Crystal  Space group  System  Method  Remark  Result
Sr₂Zn₃Cu₂Ag₃  Pm, #6  -  ML-r2SCAN meta-GGA  -  ΔHf -0.14 eV/atom
Sc₉Bi₄PbClO₂₀  P6₃/mmc, #194  -  ML-r2SCAN meta-GGA  -  high-frequency dielectric constant 4.98
Pr₂MgNiO₆  R3̄, #148  -  ML-r²SCANh  without LO-TO splitting  ω_max(Γ) 709 1/cm
a-SiO₂/a-HfO₂ interface with Dy–Ac oxide interlayer (cation ratio 75:25)  -  -  ML-r2SCAN meta-GGA  a learned potential made the glass; this method failed a lab check; the HfO2 is largely crystalline  threshold voltage shift ΔVth -0.445 V
Mg₂Zr₃TaN₆  C2/m, #12  -  ML-r2SCAN meta-GGA  -  estimated band gap 0.00 eV
NaTlGeF6  P312  -  ML-r2SCAN meta-GGA  -  ΔHf -2.68 eV/atom
SrCa₂Te₃  P3̄m1, #164  P-for-Te substitution  ML-r²SCAN+rVV10 with HSE06 band edges  further charges may be stable  (0/-1) CTL above the VBM 0.55 eV
Pd(001)/wurtzite-type AlN(101̄0) interface  -  -  ML-r²SCAN+rVV10 with HSE06 band edges  -  Ec − EF at the interface 3.61 eV
GaGe₃N₅  P6̄, #174  -  ML-r2SCAN meta-GGA  -  average lattice thermal conductivity κL at 300 K without isotope scattering (Boltzmann transport equation, r2SCAN) 69 W/(m·K)
Na₂MgSnTe₄  I4̄2m, #121  vacancy on the Mg sublattice  ML-r²SCAN+rVV10 with HSE06 band edges  further charges may be stable  (0/-1) CTL above the VBM 0.47 eV
Zr₃PtC (0 1 1)  Cmcm, #63  -  an ML model of the study of adsorption in HSE06+D4 (starting from r²SCAN's structures)  -  energy of adsorption of OH from the D4-corrected HSE06 hybrid functional -2.62 eV
CdTi(BO₃)₂  R3̄, #148  -  ML-r2SCAN meta-GGA  -  G 70 GPa